TiSbCO5 in P21/c / ML-r²SCAN+U and HSE06 / electronic contribution to the dielectric constant 4.33
Cd2I6Mg2Se in Cmm2 / ML-r²SCAN and HSE06 / electronic contribution to the dielectric constant 4.25
InO4Ta in P2_1/c / ML-r²SCAN / r2SCAN electronic dielectric constant 4.87
Ag2F6NiPd in P-1 / ML-r²SCAN+U+rVV10 and HSE06 / electronic contribution to the dielectric constant 3.11
F6PtTi in R-3 / ML-HSE06 / electronic contribution to the dielectric constant 3.00
Ca2Ga3Li3Mg4Se12 in C2/m / ML-r²SCAN / r2SCAN electronic dielectric constant 5.67
BF5Li2 in I4_1/amd / ML-HSE06 / electronic contribution to the dielectric constant 1.86
La2O12Te3 in R-3c / ML-r²SCAN / electronic contribution to the dielectric constant 3.23
K6ICl3O in P3m1 / ML-r²SCAN / electronic contribution to the dielectric constant 2.45
Ra2SrFe2O6 in I4/mmm / ML-HSE06 / electronic contribution to the dielectric constant 4.43
ZnAlFeO4 in Imma / ML-r²SCAN / r2SCAN electronic dielectric constant 4.34
O7Sr3TiV in I4mm / ML-HSE06 / electronic contribution to the dielectric constant 4.61
Gd4O7S7Si4 in P-1 / ML-r²SCAN / r2SCAN electronic dielectric constant 4.66
AtBa2H3 in P-3m1 / ML-r²SCAN / electronic contribution to the dielectric constant 4.35
monoclinic F4Hf / ML-HSE06 / electronic contribution to the dielectric constant 2.57
Cd8MgS8Se in P-31m / ML-r²SCAN / r2SCAN electronic dielectric constant 7.48